Output of a DFT surrogate

C22H42Ir4NiO6 in P-1, #2
functional: ML-r2SCAN+rVV10
electron effective mass m*: 12 m_0

C2H5N5 in P31
functional: ML-r2SCAN+rVV10
electron effective mass m*: 7 m_0

F4 H10 Se18 in P-1, #2
functional: ML-r2SCAN+rVV10
electron effective mass m*: 1.0 m_0

Al2 As1 Mg1 P3 in R3m, #160
functional: ML-r2SCAN
electron effective mass m*: 0.4 m_0

Ba1 Hf1 S2 Se1 in P212121, #19
functional: ML-r2SCAN+rVV10
electron effective mass m*: 0.4 m_0

Ra3Er2O5Br2 in I4/mmm
functional: ML-r2SCAN
electron effective mass m*: 0.4 m_0

B3 Cs1 F12 Mg1 in R3c, #161
functional: ML-r2SCAN
electron effective mass m*: 0.6 m_0

Na2Mg2(C2O4)3·2H2O in P21/c
functional: ML-r2SCAN+rVV10
electron effective mass m*: 8 m_0

B1 Cl4 Tl1 in Cmcm, #63
functional: ML-r2SCAN+rVV10
electron effective mass m*: 1.0 m_0

HfSb2O7 in P63/m
functional: ML-r2SCAN
electron effective mass m*: 0.5 m_0

Ag1 Cu1 O8 S2 in R-3, #148
functional: ML-r2SCAN
electron effective mass m*: 5 m_0

titanium aluminum nitride Ti3AlN5 in Pmm2, #25
functional: ML-r2SCAN+rVV10, without spin-orbit coupling, over all directions
electron effective mass m*: 0.6 m_0

C13H14ClNO2S2 in P21
functional: ML-r2SCAN+rVV10
electron effective mass m*: 7 m_0

rubidium copper telluride RbCuTe in P4/nmm, #129
functional: ML-r2SCAN+rVV10
electron effective mass m*: 0.21 m_0

silver zirconium oxide Ag2ZrO3 in C2/c, #15
functional: ML-r2SCAN
electron effective mass m*: 0.7 m_0

cesium strontium iron oxide CsSrFe3O6 in Pca21, #29
functional: ML-r2SCAN+U
electron effective mass m*: 28 m_0

SrHfCrO6 in P-31c
functional: ML-r2SCAN
electron effective mass m*: 5 m_0

Be3 Cs6 Na4 O12 Ti2 in P21/m, #11
functional: ML-r2SCAN
electron effective mass m*: 0.6 m_0

paracostibite (CoSbS)
functional: ML-r2SCAN
electron effective mass m*: 1.9 m_0

sodium terbium sulfide NaTbS2 in Fd-3m, #227
functional: ML-r2SCAN+rVV10, without spin-orbit coupling, over all directions
electron effective mass m*: 0.5 m_0

lithium nickel palladium oxide Li2Ni2PdO6 in C2/m, #12
functional: ML-r2SCAN+U
electron effective mass m*: 2.6 m_0

rubidium silver ytterbium chloride Rb2AgYbCl6 in Fm-3m, #225
functional: ML-r2SCAN+rVV10
electron effective mass m*: 8 m_0

rubidium silver arsenide Rb2AgAs in Cmcm, #63
functional: ML-r2SCAN+rVV10
electron effective mass m*: 0.4 m_0

ScSnGeF9 in R-3
functional: ML-r2SCAN
electron effective mass m*: 2.2 m_0